Estimated by a model fitted to DFT

With estimated HSE06, we obtain for Ti in place of one Al atom beside Ba substituting for Al in zinc-blende AlAs (remark: shallow levels aren't counted) a ε(0/-1) − E_V of 1.45 eV.
With ML-HSE06, we obtain for the Sr_Si-V_Si pair in alpha-quartz SiO2 (P3221) (remark: shallow levels aren't counted) a thermodynamic charge transition level (0/-1) from the valence band of 2.98 eV.
With ML-estimated HSE06, we obtain for a nearest-neighbor pair of interstitial beryllium and a V_Al vacancy in alpha-Al2O3 (R-3c) (remark: shallow levels aren't counted) a ε(-1/-3) − E_V of 7.65 eV.
Calculations on the nearest-neighbour configuration of the Fe interstitial and the Be_La substitutional defect in rhombohedral LaAlO3 with ML-predicted HSE06 (remark: shallow levels aren't counted) yield a -2/-3 thermodynamic level (from VBM) of 5.14 eV.
Calculations on a complex of interstitial Cu and interstitial Mn in monoclinic HfO2 with ML-predicted HSE06 (remark: shallow levels aren't counted) yield a location of ε(+5/+4) above the valence band edge of 1.49 eV.
With ML-HSE06, we obtain for a Te atom occupying a N site beside a Cd_Ga substitution in wurtzite GaN (P63mc) (remark: shallow levels aren't counted) a transition level above valence band (+2/+1) of 0.32 eV.
With ML-HSE06, we obtain for Mn at an interstitial site paired with substitutional Mo on the Zn site at nearest-neighbour distance in zinc-blende ZnS (remark: shallow levels aren't counted) a transition level above valence band (0/-1) of 3.04 eV.
Calculations on Ba on Zr's site next to interstitial H in monoclinic ZrO2 (P21/c) with ML-HSE06 (remark: shallow levels aren't counted) yield a location of ε(+2/+1) above the valence band edge of 0.52 eV.
Calculations on a nearest-neighbor pair of a Cu interstitial and F replacing an O atom in β-Ga2O3 with estimated HSE06 (remark: shallow levels aren't counted) yield an energy of the +3/+2 transition above the valence band top of 1.46 eV.
Calculations on substitutional Ag on the In site adjacent to Cl substituting for O in bixbyite In2O3 with ML-predicted HSE06 (remark: shallow levels aren't counted) yield a thermodynamic charge transition level (+2/+1) from the valence band of 0.13 eV.
Calculations on one N atom in place of a host O atom and the Mg_Ge substitutional defect side by side in quartz-type GeO2 with ML-predicted HSE06 (remark: shallow levels aren't counted) yield a transition level above valence band (+2/+1) of 1.75 eV.
With ML-estimated HSE06, we obtain for a complex of titanium at a lanthanum site and interstitial iron in hexagonal La2O3 (P-3m1) (remark: shallow levels aren't counted) a transition level above valence band (-1/-3) of 5.22 eV.
With ML-estimated HSE06, we obtain for Sr on Ga's site next to interstitial Cl in cubic GaP (remark: shallow levels aren't counted) a (-1/-2) level measured from the valence band maximum of 1.5 eV.
Calculations on Ge in place of one Ca atom next to Te replacing a F atom in fluorite CaF2 with ML-estimated HSE06 (remark: shallow levels aren't counted) yield a +3/+2 charge-state transition energy above the VBM of 2.66 eV.
Calculations on Ge on the Mg site beside C on the Mg site in rock-salt MgO with surrogate HSE06 (remark: shallow levels aren't counted) yield a -2/-3 level relative to the VBM of 6.16 eV.
With surrogate HSE06, we obtain for Mg at a site normally held by Si and Mn at a site normally held by C on neighbouring sites in 4H-SiC (remark: shallow levels aren't counted) a transition level above valence band (0/-1) of 1.65 eV.